compound  symmetry  method  cohesive energy [eV/atom]
CdHgSi2N4  P222_1  ML-r2SCAN  4.30